# Learned estimates of DFT results for known or invented materials (not calculations)

HfC(001) (rock salt type) with a Cd(0001) overlayer; ML-r2SCAN+rVV10 (remark: this method failed a lab check); work of separation W_sep: 1.33 J/m^2
LiAu (P-6m2, no. 187), (10-11) slab; ML-RPBE; H adsorption energy (RPBE): 0.10 eV
non-crystalline (SnO2)0.574(ZrO2)0.181(CaO)0.181(Ta2O5)0.064; ML-r²SCAN (remark: a learned potential made the glass); εs: 16.0
Zr (P6_3/mmc, no. 194), isolated Mo solute atom; ML-r²SCAN; solution energy E_sol (elemental solute reference): 1.24 eV
tetragonal ScVO4(100) covered by cubic Mg2Sn(111); ML-r2SCAN+rVV10 (remark: this method failed a lab check); work of separation W_sep: 0.86 J/m^2
AgTlSe2 (I-42d), Ag migration by the vacancy mechanism, charge: 1, path: the easiest; ML-r2SCAN+rVV10 on a learned potential's paths; activation barrier for hopping: 0.56 eV
GeSn (Sn fraction 0.125)/InGaP (In fraction 0.6875) interface, pseudomorphic on Si0.53125Ge0.46875(001); ML-HSE06 with spin–orbit coupling (remark: this method failed a lab check); valence-band offset (Ge0.875Sn0.125 minus In0.6875Ga0.3125P): 1.18 eV
La0.5Bi0.5AlO3/NaSbO3 interface, pseudomorphic on GdScO3(001); an ML model of a dielectric-dependent hybrid with spin–orbit coupling (remark: this method failed a lab check); conduction-band offset (NaSbO3 minus La0.5Bi0.5AlO3): -1.99 eV
Ca2LaGdTi2Fe2O12 (Pm, no. 6); ML-r²SCAN; bulk modulus K: 182 GPa
CaAgIn2Mn (P4/nmm, no. 129); ML-r²SCAN; plasma energy: 4.08 eV
TiIn2Ge (Cmcm); ML-r²SCAN; plasma energy: 3.35 eV
double-layer GeTaS4; ML-r2SCAN+rVV10 (remark: this method failed a lab check); ideal work of separation: 0.309 J/m^2
GdCrO3 (P1); ML-r²SCAN; effective mass of holes: 6.2 m₀
AlAsP (P fraction 0.5625)/Al0.8125Ga0.1875As0.125P0.875 interface, pseudomorphic on GaAs(001); ML-HSE06 with spin–orbit coupling (remark: this method failed a lab check); valence-band offset (AlAs0.4375P0.5625 minus Al0.8125Ga0.1875As0.125P0.875): -0.01 eV
amorphous Si65Nb19Zr16 oxide; ML-r2SCAN with HSE06's shift (remark: a learned potential made the glass; this method failed a lab check); estimated Tauc bandgap Eg: 4.85 eV
HfAgPt2 (P4/mmm, no. 123), (101) slab; ML-r²SCAN; electron work function: 4.52 eV
BaY3HfGeN5 (I-4m2, no. 119); ML-vdW-DF-cx; estimated E_gap: 0.00 eV
GaSb(100) contacted by In; ML-r²SCAN; specific interfacial energy: 0.21 J/m^2
Rb3VO2S2 (Fmm2), O vacancy; ML-DD-RSH-CAM (remark: further charges may be stable); (0/+) level relative to the valence band maximum: 2.65 eV
NaCaAcMgS4 (P2/m, no. 10); ML-r2SCAN+rVV10; estimated E_gap: 2.55 eV
Ca4Se3S (Pmm2, no. 25), antisite sulfur on the calcium sublattice (SCa); ML-DD-RSH-CAM (remark: further charges may be stable); (0/+) level relative to the valence band maximum: 0.86 eV
Mg3Cu2 (P4/mbm, no. 127), (110) slab; ML-PBEsol; electron work function: 3.75 eV
Sc4IrSb (P2_1/m, no. 11), (001) slab; ML-r²SCAN; electron work function: 3.13 eV
InAs (P6_3mc, no. 186), zirconium at the indium position (ZrIn), growth conditions giving the lowest defect formation energy; ML-r2SCAN+rVV10 with HSE06 band edges (remark: further charges may be stable); defect formation enthalpy with the Fermi energy at midgap: 1.43 eV
TiO2-ended SrTiO3(001) (cubic perovskite type) with an Al(111) overlayer; ML-r2SCAN+rVV10 (remark: this method failed a lab check); work of separation W_sep: 1.32 J/m^2
Ba8Au4Ga (C2/m, no. 12); ML-r²SCAN; E_form: -0.53 eV atom⁻¹
Gd4Si3S12 (R3c, no. 161); ML-r²SCAN; E_form: -1.60 eV atom⁻¹
K2CuAs (Cmcm, no. 63), 300 K; ML-r2SCAN+rVV10; phonon thermal conductivity of the isotopically pure crystal: 1.57 W/(m·K)
Cu alloyed with Tl (T = 700 K); ML-r²SCAN; grain boundary segregation free energy: -0.73 eV
Li3Y2ScS6 (C2/m), interstitial Li; ML-HSE06 (remark: further charges may be stable); (0/+) level relative to the valence band maximum: 2.70 eV
CdAlAsTe (R3m, no. 160), vacant arsenic site (VAs); ML-r2SCAN+rVV10 with HSE06 band edges (remark: further charges may be stable); acceptor ionization energy (-/0): 0.81 eV
AgBe2GaS4 (P2_1, no. 4); ML-HSE06; ε_inf: 5.42